Within ML-r2SCAN+rVV10, NpCe3K3S8 (space group P-6) (remark: without LO-TO splitting) is found to have a highest-frequency Γ mode without LO–TO splitting of 287 cm^-1.

Within ML-r2SCAN, Zn4CaO5(11-20) (space group P3m1) (from the bulk band edges) is found to have an IP of 4.91 eV.

The (100) surface of Ni (nickel) (space group Im-3m) was studied in ML-r2SCAN, where its work function equals 4.74 eV.

Within ML-r2SCAN+rVV10 with HSE06 band edges, Fm-3m HfO2(110) on P63/mmc MoSe2(0001), fit 2 is found to have a VBM of HfO2 relative to MoSe2 of -1.13 eV.